Surrogate-model predictions

Within ML-r2SCAN+rVV10, Pmmn Ag3Sn(001) on I41/amd YPO4(100) (remark: this method failed a lab check: work of separation) is found to have an interface separation energy of 0.55 J m-2.
Within ML-r2SCAN+rVV10, Pm-3m FeNi3(111) on I4/mmm SrO2(001) (remark: this method failed a lab check: work of separation) is found to have an interface separation energy of 3.61 J m-2.
Within ML-r2SCAN+rVV10, a film of Cu$_3$Sn (100) (Pmmn) on TmTl (111) (Pm-3m) is found to have an interface separation energy of 2.06 J m-2.
a film of K$_3$As (10-11) (P6$_3$/mmc) on BaSiO$_3$ (001) (P2$_1$2$_1$2$_1$) was studied in ML-r2SCAN+rVV10, where its interface separation energy equals 0.46 J m-2.
Pm-3m ScAl3(100) on P63/mmc RhTe(10-10) was studied in ML-r2SCAN+rVV10, where its interface separation energy equals 1.93 J m-2.
Within ML-r2SCAN+rVV10, a film of Nb$_3$Si$_2$ (100) (P4/mbm) on HfSiS (001) (P4/nmm) is found to have an interface separation energy of 2.03 J m-2.
a Pt (001)/LiGaO$_2$ (010) stack was studied in ML-r2SCAN+rVV10 (remark: this method failed a lab check: a work of adhesion's change between two substrates), where its work of interfacial separation per unit area equals 1.69 J m-2.
Within ML-r2SCAN+rVV10, a film of PtCoO$_2$ (01-12) (R-3m) on YPt$_3$ (100) (Pm-3m) is found to have an interface separation energy of 2.66 J m-2.
Within ML-r2SCAN+rVV10, a film of LaCuO$_2$ (11-20) (R-3m) on SrAgP (10-12) (P6$_3$/mmc) is found to have an interface separation energy of 0.94 J m-2.
Fddd TiSi2(001) on Fddd RuGa2(010) was studied in ML-r2SCAN+rVV10 (remark: this method failed a lab check: work of separation), where its interface separation energy equals 3.68 J m-2.
W(110) on PbWO4(001) (scheelite structure) was studied in ML-r2SCAN+rVV10 (remark: this method failed a lab check: a work of adhesion's change between two substrates), where its work of interfacial separation per unit area equals 1.4 J m-2.
a film of Co (111) (Fm-3m) on PtAl (110) (P2$_1$3) was studied in ML-r2SCAN+rVV10, where its interface separation energy equals 3.23 J m-2.
Cmcm NbB(001) on Fm-3m DyH2(111) was studied in ML-r2SCAN+rVV10, where its interface separation energy equals 2.51 J m-2.
Within ML-r2SCAN+rVV10, a film of Ru (10-10) (P6$_3$/mmc) on ZrS (001) (P4/nmm) is found to have an interface separation energy of 2.54 J m-2.
Within ML-r2SCAN+rVV10, a film of VH$_2$ (110) (Fm-3m) on LaCu$_2$ (10-10) (P6/mmm) is found to have an interface separation energy of 2.61 J m-2.
Within ML-r2SCAN+rVV10, a film of NbAs (001) (I4$_1$md) on NiSi (111) (Pnma) is found to have an interface separation energy of 4.39 J m-2.